Approximate values from a learned model for possibly hypothetical materials.

| compound | symmetry | theory | result |
|---|---|---|---|
| tetragonal Ca<sub>6</sub>AuIn<sub>2</sub> | P4<sub>2</sub>/mnm | ML-r2SCAN meta-GGA | optical dielectric constant (imaginary part, 633 nm) 13.5 |
| SbMo2S7 | P1 | ML-r2SCAN meta-GGA | κ<sub>L</sub>,min 0.559 W m⁻¹ K⁻¹ |
| tetragonal CaMgAlSn<sub>2</sub> | I-4m2 | ML-r2SCAN meta-GGA | E<sub>coh</sub> (SOC) 2.99 eV atom⁻¹ |
| Pd2Rh3 | C2/m | ML-r2SCAN meta-GGA | ħω_p,min 5.43 eV |
| Ba2YIn9 | R-3m | ML-r2SCAN meta-GGA | single-crystal elastic constant C12 34 GPa |
| orthorhombic Y<sub>2</sub>RuIrIn | Imm2 | ML-r2SCAN meta-GGA | spin polarization at the Fermi level 0 % |
| monoclinic Fe<sub>7</sub>Sn | C2/m | ML-r²SCAN+rVV10 | unsigned degree of spin polarisation at E<sub>F</sub> 35.6 % |
| film of NdZn(100) [Pm-3m] on Ba<sub>2</sub>Nb<sub>5</sub>O<sub>9</sub>(001) [P4/mmm] | - | ML-r²SCAN+rVV10 | contact potential difference 0.27 eV |